Estimates only: a machine-learned model predicted what each named method would give, and no value below is a calculation or measurement. Some random noise has been added.

The value we adopt for the ML-predicted r2SCAN dopant segregation energy of Sn occupying one Ge site at the interface between YPd3 and Ge(001) (remark: an idealized interface) is -0.3 eV.
For Cr(110) in contact with LaOBr(001) (matlockite structure) across an interface containing Mg at an areal density of 6.8 nm^-2 (remark: this method failed a lab check: a work of adhesion's change between two substrates), ML-predicted r2SCAN+rVV10 gives the relaxed separation work as about 0.6 J/m2.
Q: What is the ML-predicted HSE06 pair binding energy (neutral charge states, negative if unbound) for Cu at a site normally held by Ge with the Se-on-Ge substitution as its nearest neighbour in SiGe (F-43m)? A: about 1.65 eV.
Estimated association energy (energy released on pairing, with all species neutral) for a single Sc interstitial taken up by a vacant O site in bixbyite Y2O3 (ML-predicted HSE06): about 1.5 eV.
For reference, the ML-predicted r2SCAN+rVV10 relaxed work of separation (cost per unit area of detaching the film, with the impurity on the more favourable face) for CuZn(110) on Co2Si-type Ni2Si(210) with H at 0.50 monolayer coverage trapped beneath the film (remark: this method has passed no lab check, and failed one on pairs that react) is 2.0 J/m2.
